Formula, Symmetry, Case, Functional, Remark, Result
Hf(10-10) contact to ML ZrSe2, -, -, ML-r2SCAN+rVV10, -, unrelaxed W_sep 2.39 J/m2
GaAl8N9, P3m1, Sb on N's site, ML-r2SCAN with HSE06 band edges, further charges may be stable, (0/-1) level relative to the valence band maximum 4.48 eV